| Formula | Method | Remark | Formation energy [eV/atom] |
|---|---|---|---|
| amorphous Si0.87Sr0.13O1.87 | ML-r2SCAN | a learned potential made the glass | -2.97 |
| amorphous Ge0.14Si0.76Te0.1 | ML-r2SCAN+D3 | a learned potential made the glass | -0.26 |
| amorphous Ge0.12Si0.14Te0.08Se0.66 | ML-r2SCAN+D3 | a learned potential made the glass | -0.22 |
| Ga0.77Ge0.23 glass | ML-r2SCAN+D3 | a learned potential made the glass | -0.45 |
| amorphous Ge0.13As0.32Sb0.12Se0.06S0.37 | ML-r2SCAN+D3 | a learned potential made the glass | -0.08 |
| amorphous Sb87Ti13 oxynitride with 18% N | ML-r2SCAN | a learned potential made the glass | -1.59 |
| amorphous Si61Al31Ta8 oxide | ML-r2SCAN | a learned potential made the glass | -2.95 |
| amorphous La0.83Si0.1Sc0.07O1.55 | ML-r2SCAN | a learned potential made the glass | -3.44 |
| amorphous Ta55Si23Y22 oxide | ML-r2SCAN | a learned potential made the glass | -3.11 |
| amorphous Sb52Sr37Ti11 oxynitride with 33% N | ML-r2SCAN | a learned potential made the glass | -1.82 |
| amorphous Al0.52Si0.41Ti0.07O1.74 | ML-r2SCAN | a learned potential made the glass | -3.03 |
| amorphous Al0.72Mg0.23Si0.05O1.41 | ML-r2SCAN | a learned potential made the glass | -3.06 |
| amorphous Al39Mg37Ta24 oxide | ML-r2SCAN | a learned potential made the glass | -3.01 |
| amorphous Sb29Te31Se40 | ML-r2SCAN+D3 | a learned potential made the glass | -0.07 |
| amorphous As55La34Sc11 oxide | ML-r2SCAN | a learned potential made the glass | -2.70 |
| amorphous Ge0.17As0.09Se0.74 | ML-r2SCAN+D3 | a learned potential made the glass | -0.08 |
| amorphous silicon strontium yttrium oxynitride (Sr/(Si+Sr+Y) = 0.28, Y/(Si+Sr+Y) = 0.18, N/(N+O) = 0.36) | ML-r2SCAN | a learned potential made the glass | -2.51 |
| amorphous Si0.81Sc0.19O1.91 | ML-r2SCAN | a learned potential made the glass | -3.03 |
| amorphous silicon magnesium oxynitride (Mg/(Si+Mg) = 0.3, N/(N+O) = 0.39) | ML-r2SCAN | a learned potential made the glass | -2.13 |
| amorphous Si62Ta19La10Ti9 oxynitride with 23% N | ML-r2SCAN | a learned potential made the glass | -2.53 |
| amorphous Si39Y35La26 oxide | ML-r2SCAN | a learned potential made the glass | -3.47 |
| amorphous Ga0.15Ge0.17Se0.38S0.3 | ML-r2SCAN+D3 | a learned potential made the glass | -0.34 |
| amorphous Ge0.04As0.22Sb0.74 | ML-r2SCAN+D3 | a learned potential made the glass | 0.01 |
| amorphous Si0.51Ti0.23Al0.21Sr0.05O1.85 | ML-r2SCAN | a learned potential made the glass | -3.02 |